Estimates from a network trained on simulations for possibly hypothetical materials

Crystal	Theory	Remark	Band offset VBM(first layer) − VBM(second layer) [eV]
β-AlInxGa1−xO3 (x = 0.5)–β-(AlxGa1−x)2O3 (x = 0.375) heterointerface, pseudomorphic on β-Al1.5In0.5O3(001)	an ML model of a dielectric-dependent hybrid with spin–orbit coupling	this method failed a lab check	0.08
KNbO3–PbTiO3 heterointerface, pseudomorphic on SrSn0.5Ti0.5O3(001)	an ML model of a dielectric-dependent hybrid with spin–orbit coupling	this method failed a lab check	-1.00